# Output of a DFT surrogate for real and hypothetical materials

When AuZr3Ru2 (space group #123) is calculated with ML-DFT-r2SCAN, the average elastic wave velocity vm is 2.7 km s⁻¹.
When the junction between Ge1−xSnx (x = 0.125) and In0.1875Al0.75Ga0.0625P, (001) orientation, at the in-plane lattice constant of GaAs is calculated with ML-HSE06+SOC, the estimated bandgap of the first layer is 0.33 eV.
We ran ML-DFT-r2SCAN on Sr2MgCu4Sb3 (space group #115) and found that its stiffness matrix element C66 is 32 GPa.
When Hf3Zr2Nb2 (space group #12) is calculated with ML-DFT-r2SCAN, the average volume per atom is 21 Å^3/atom.
When lunar caustic phase II is calculated with ML-DFT-r2SCAN, the estimated Eg^dir is 2.5 eV.
When Y2Nb5Zn12 (space group #166) is calculated with ML-DFT-r2SCAN, the electronic density of states at the Fermi level N(EF) is 0.48 per eV per atom.
When Pd5ZnSi (space group #123) is calculated with ML-DFT-r2SCAN, the cohesive energy (E_coh) is 4.3 eV/atom.
When Sb18H16 (space group #15) is calculated with ML-r2SCAN+rVV10, the hole DOS mass mdh is 1.2 m_0.
We ran ML-r2SCAN+rVV10 on Rb2Hg3(CO3)3F2 (space group #76) and found that its ΔE to next CB is 0.6 eV.
We ran ML-DFT-r2SCAN on Hf2S3 (space group P4/nmm) and found that its reflectance at the dip is 15 %.
We ran ML-r2SCAN with HSE06 band edges on Mo3Ga on diamond(110) (remark: this method failed a lab check) and found that its hole injection barrier is 1.0 eV.
When Na2Pt(CO)4I2 (space group #14) is calculated with ML-r2SCAN+SOC, the r2SCAN band gap with spin-orbit coupling is 1.8 eV.
When Mn6C3S (space group #11) is calculated with ML-DFT-r2SCAN, the electronic density of states at the Fermi level N(EF) is 0.36 per eV per atom.
When CsKGe2Sb2 (space group #156) is calculated with ML-r2SCAN+rVV10 shifted to the HSE06 gap, the ideal solar cell efficiency for a 0.5 μm thick absorber with direct absorption only is 18 %.
We ran ML-r2SCAN+rVV10 and r2SCAN on ordered AlSb0.75As0.25 (space group #215) and found that its (e31,f²/ε)_max is 0.1 GPa.
When Pr2Tl2ReTcTe8 (space group #4) is calculated with ML-DFT-r2SCAN, the stiffness matrix element C66 is 16 GPa.
We ran ML-DFT-r2SCAN on MgMn6Sn6 (space group #191) and found that its TD is 313 K.
We ran ML-DFT-r2SCAN on Sb2Ni9Cr (space group #123) and found that its stiffness matrix element C13 is 146 GPa.
When AgInSnSe4 (space group I-4) (at 300 K) is calculated with ML-r2SCAN+rVV10, the lattice thermal diffusivity is 1.3 mm²/s.
When Ga4GeO8(001) deposited on ZnSe(110) is calculated with ML-r2SCAN+rVV10, the closest atomic contact across the interface is 2.0 Å.
We ran ML-r2SCAN+rVV10 on LuIr2(110) deposited on Hf2S(10-10), fit 2 and found that its Φ(film) − Φ(substrate) is 0.5 eV.
We ran ML-r2SCAN+U on CoHfRb6 (space group #14) and found that its max. atomic moment is 0.8 μB.
When C12H12N2S2 (space group P21/c) is calculated with ML-DFT-r2SCAN, the electron polaron mass is 5 m_0.
We ran ML-r2SCAN shifted to the HSE06 gap on Cd2SnSiP4 (space group I-4) and found that its refractive index perpendicular to the c axis at 589 nm is 3.6.